Estimates for ideal, clean interfaces

P21/m V2O5(001) on P-3m1 Tm2O2S(0001) | ML-predicted r2SCAN+rVV10 | work of separation: 0.52 J/m²
orthorhombic NiB(110)/hexagonal Ru(10-11) junction | ML-predicted r2SCAN+rVV10 | work of separation: 3.99 J/m²
hexagonal LiO(11-20)/orthorhombic AlGaN2(100) [wurtzite (11-20)] junction | ML-predicted r2SCAN+rVV10 | work of separation: 1.75 J/m²
Pm-3m TiRe(111) on Pm-3m ThRh3(111) | ML-predicted r2SCAN+rVV10 | work of separation: 4.32 J/m²
cubic Ir(111)/cubic Ni(100) junction | ML-predicted r2SCAN+rVV10 | work of separation: 5.44 J/m²
P6/mmm SrPd5(11-21) on Cmc21 Si2N2O(110) | ML-predicted r2SCAN+rVV10 (remark: this method failed a lab check: work of separation) | work of separation: 2.3 J/m²
hexagonal Zr(10-11)/rhombohedral Ni3C(11-23) junction | ML-predicted r2SCAN+rVV10 | work of separation: 5.03 J/m²
hexagonal Ti2InN(0001)/rhombohedral RbHoS2(0001) junction | ML-predicted r2SCAN+rVV10 (remark: this method failed a lab check: work of separation) | work of separation: 0.41 J/m²
cubic Ag(100)/orthorhombic AgCu2PS4(110) junction | ML-predicted r2SCAN+rVV10 (remark: this method failed a lab check: work of separation) | work of separation: 0.75 J/m²
Pnma TiB(101) on Fm-3m Ca(100) | ML-predicted r2SCAN+rVV10 | work of separation: 2.32 J/m²
cubic VH2(110)/tetragonal AgLaOS(001) junction | ML-predicted r2SCAN+rVV10 (remark: this method failed a lab check: work of separation) | work of separation: 1.55 J/m²
trigonal Sc2C(0001)/cubic CoCr2O4(111) junction | ML-predicted r2SCAN+rVV10 (remark: this method failed a lab check: work of separation) | work of separation: 3.23 J/m²
Fm-3m ScB12(110) on Pm-3m KHgF3(110) | ML-predicted r2SCAN+rVV10 (remark: this method failed a lab check: work of separation) | work of separation: 3.08 J/m²
cubic Co2FeAl(111)/orthorhombic Y3Ge4(001) junction | ML-predicted r2SCAN+rVV10 | work of separation: 3.33 J/m²
Fm-3m TbTe(100) on I4/mmm Ba2ZnN2(101) | ML-predicted r2SCAN+rVV10 (remark: this method failed a lab check: work of separation) | work of separation: 0.81 J/m²
film of Mo(110) on HfN(110) | ML-predicted r2SCAN+rVV10 (remark: this method has passed no lab check, and failed one on pairs that react) | work of separation: 4.18 J/m²